Surrogate-model predictions for known or invented materials (not first-principles results).

When zirconium vacancy diffusion in ZrNi₅Sb in #123 (path: the easiest) is calculated with ML-r2SCAN on a learned potential's paths, the migration energy ΔEm is 2.20 eV.
We ran ML-r²SCAN on non-crystalline Si₀.₇₉Al₀.₁₇Ti₀.₀₄O₁.₁₇N₀.₅ (remark: a learned potential made the glass) and found that its energy of formation is -2.30 eV atom⁻¹.